Learned estimates of DFT results for materials that may not exist (not simulated directly).

With an ML model of a dielectric-dependent hybrid with spin–orbit coupling, we obtain for an YScO$_{3}$/PbTiO$_{3}$ heterostructure on NaTa$_{0.75}$Sb$_{0.25}$O$_{3}$(001) (remark: this method failed a lab check) a valence band offset E$_{v}$(YScO$_{3}$) − E$_{v}$(PbTiO$_{3}$) of -1.21 eV. Calculations on a KTaO$_{3}$/Ca$_{0.5}$Pb$_{0.5}$Sn$_{0.5}$Ti$_{0.5}$O$_{3}$ heterostructure on PbZr$_{0.5}$Hf$_{0.5}$O$_{3}$(001) with an ML model of a dielectric-dependent hybrid with spin–orbit coupling (remark: this method failed a lab check) yield a valence band offset E$_{v}$(KTaO$_{3}$) − E$_{v}$(Ca$_{0.5}$Pb$_{0.5}$Sn$_{0.5}$Ti$_{0.5}$O$_{3}$) of -0.72 eV.